Rough figures, taken from calculations and perturbed at random.

The short answer is that the approximate DFT-HSE06 binding energy (positive if they attract) (between neutral defects) for the fluorine–fluorine complex (FO–FO) in wurtzite beryllia (P63mc, No. 186) is 2.75 eV.
System: the zinc–vacancy complex (ZnGa–VGa) in zinc blende gallium(III) antimonide (F-43m, No. 216); functional: approximate DFT-r2SCAN; transition level above valence band (-3/-4): about 0.37 eV.
Note on Hf_{i} migration in yttrium trifluoride (Pnma, No. 62, orthorhombic, q=+4) (remark: The lowest form's or the saddle's largest moves, in the smaller cell and then in HSE06, add up to over 0.8 Å, so HSE06's value is less sure): migration barrier (along [0 1 0]) with approximate DFT-HSE06 is about 1.8 eV.
In the approximate DFT-r2SCAN description of the Rh(Co) alloy at 500 K, the free energy of segregation to grain boundaries is about -0.08 eV.
The approximate DFT-HSE06 segregation energy (from the interior of In0.5Ga0.5P) for substitutional Bi on the P site at the In0.5Al0.5P/In0.5Ga0.5P(001) interface (1.55×10¹⁴ cm⁻²) is about 0.01 eV.
The migration barrier (within the (0 0 1) plane) that approximate DFT-r2SCAN assigns to Ge migration by the vacancy mechanism in GaN (P63mc, wurtzite, on Ga's site, paired with a vacancy of Ga, charge -2) is 2.42 eV.
Within approximate DFT-r2SCAN, the lowest energy found relative to the nearest pair (charge 0, 3.53 Å apart) for the boron–fluorine complex (BSi–FO) in zircon-type hafnium orthosilicate comes to 1.53 eV.
In approximate DFT-HSE06, the segregation energy (from the interior of Si0.5Ge0.5) associated with a substitutional In impurity (Ge or Si site) at the Si0.5Ge0.5-on-Si(001) interface (1.69×10¹⁴ cm⁻²) (remark: the alloy is an ordered stand-in) is 0.05 eV.
Modelling the 2D heterostructure MoxW1−xS2 (x = 0.5)/PtTe2 (remark: this method failed a lab check: barrier for holes) with approximate r²SCAN+rVV10 with HSE06 band edges, one finds that the hole barrier from the lower sheet into the upper is about 1.72 eV.
The approximate DFT-r2SCAN result for the shift of the band offsets (Ge less Si0.25Ge0.75) of substitutional Pb on Ge or Si sites at the Ge/Si0.25Ge0.75(001) interface (0.79×10¹⁴ cm⁻²) (remark: the alloy is an ordered stand-in) is 0.00 eV.
Note that the approximate r²SCAN+rVV10 with HSE06 band edges hole barrier from the lower sheet into the upper for the 2D heterostructure SnSe2/HfSSe (remark: this method failed a lab check: barrier for holes) is 0.0 eV.
The entry for GaN(10-10) covered by ZrN (remark: this method failed its lab check) records the approximate r²SCAN with HSE06 band edges hole barrier as 3.1 eV.
